Estimates, from a fitted model

Columns: ML-estimated microhardness [GPa]; ML-estimated bulk modulus K [gigapascals]
LaHo2TaO7 is 9 146
NiBiTe is 3.7 80
Ni2MnSi is 3.9 168
Tb0.4Y0.6RhIn5 is 2.2 78
Lu4NiZn [F-43m] is 4.2 69
Ir2V5P is 10 252
Dy6P is 1.7 53
SrSn2 is 1.7 36.8
NiVFeCl is 3.1 99
PrMn2Ge2 is 4.6 87
Nb2HfO7 is 8 146
Ta1.22CoSb0.78O6 is 9 198
Ru0.74Pt0.26 is 3.0 302
ZrNbWC3 is 22 298
PdCeCuS3 is 3.1 78
Ba2LuNbO6 is 9 151
Pr7BAs2O17 is 6.8 121
In5Cu6 [C2/c] is 4.2 85
SiPd5Ge is 4.4 170
Zr2AlO is 5.2 148
Tb3Yb5O12 is 9 148
AgBiSe0.64Ge0.16S0.6Te0.6 is 0.9 42.4
Sb2Mo6O21 is 4.3 44.0
SrNd2TaAgO7 is 7.2 127
IrPMo [Cmcm] is 13 269
NbYbZr is 2.0 71
Si2CS is 8 48.8
Re0.2Au0.8 is 2.1 189
MgSi2Tb2 is 6.3 80
SiAu3 is 3.0 135
Ge0.93Cr0.07Nb1.93Ti0.07Ta0.01O6 is 7.6 125
CoTe1.87S0.01 is 3.8 81